The following values are all machine-learning estimates of the named functional's results, rather than calculations or measurements. Some random noise has been added.

The value we adopt for the ML-r2SCAN minimum segregation energy (interface minus semiconductor interior, at the most favourable site) of Sb occupying one Si site at the junction of Ir and Si(111) (remark: an idealized interface) is -0.7 eV.
The ML-r2SCAN prediction for the segregation energy (energy change on moving the dopant from inside the semiconductor to its most stable interface site) of Zn at a site normally held by Si located at the SiGe(001)/amorphous Y2O3 boundary (remark: an idealized interface; a learned potential made the glass) is -1.0 eV.
Checked the ML-r2SCAN dopant segregation energy (best interface site relative to the semiconductor interior, negative if the interface is preferred) for Nb at an interstitial site at the AgZn/Si(111) interface (remark: an idealized interface) and got -1.52 eV.
The predicted interfacial segregation energy (energy at the preferred interface site, taking the semiconductor interior as zero) for an extra Au atom between lattice sites at the interface that SiGe(001) forms with Ru2Si (remark: an idealized interface), using ML-r2SCAN, is -1.88 eV.
If you need the best-site segregation energy (interface minus semiconductor interior) for an interface between Eu and Si(001) containing an extra Au atom between lattice sites (remark: an idealized interface), ML-r2SCAN gives -6.95 eV.
Note on an interface between amorphous HfTiO4 and Si(001) containing interstitial Hf (remark: an idealized interface; a learned potential made the glass): interface segregation energy (lowest-energy interface site minus semiconductor bulk site) with ML-r2SCAN is -2.7 eV.
Based on ML-r2SCAN, the interface segregation energy (lowest-energy interface site minus semiconductor bulk site) for the Fe interstitial at an interface site in the Zn/SiGe(110) stack (remark: an idealized interface) is estimated at about -1.7 eV.
This section concerns the Be-on-Ge substitution where Pd2Si (Fe2P type) meets Ge(111) (remark: an idealized interface), whose dopant segregation energy (positive if the dopant prefers the semiconductor interior to every interface site) in ML-r2SCAN is -0.8 eV.
The ML-r2SCAN functional places the interfacial dopant segregation energy for Be at a site normally held by Si sitting between the amorphous Y0.6B0.4O1.5 film and the Si(001) surface (remark: an idealized interface; a learned potential made the glass) at -1.1 eV.
For the interfacial segregation energy of one Ti atom in an interstitial position at the junction of Er5Si3 (Mn5Si3 type) and Ge(001) (remark: an idealized interface), ML-r2SCAN yields about -3.3 eV.
The ML-r2SCAN energy of segregation (dopant at the optimal interface site minus dopant in the semiconductor) for Ga on a host lattice site at the buried interface of Y-covered SiGe(001) (remark: an idealized interface) is about -0.74 eV.
ML-r2SCAN puts the segregation energy (dopant energy at the best interface site minus that inside the semiconductor) for La (fcc) on SiGe(110) with one Mg atom in place of a host Si atom at the interface (remark: an idealized interface) at -1.21 eV.
For a system consisting of amorphous Ga0.9Al0.1O1.5 on Si(001) with the Be_Si substitutional defect at the interface (remark: an idealized interface; a learned potential made the glass), the ML-r2SCAN segregation energy (dopant energy at the best interface site minus that inside the semiconductor) is -0.4 eV.
The bulk-to-interface segregation energy for a substitutional N atom at the boundary between Si(110) and a film of Ru (remark: an idealized interface), according to ML-r2SCAN, is -3.2 eV.
Note on the TiB2 (AlB2 type)/Si(111) interface with a single As atom replacing Si (remark: an idealized interface): interfacial segregation energy (energy at the preferred interface site, taking the semiconductor interior as zero) with ML-r2SCAN is -0.7 eV.
